# Properties predicted by machine learning for materials that may not exist (not calculations)

Li₁₄BeSi₇Ag₇O₃₄ [P-1, triclinic] by ML-HSE06 → estimated E_gap 1.26 eV
CaAlF₆ [P-1, triclinic] by ML-r2SCAN+U and HSE06 → static dielectric constant κ 7.2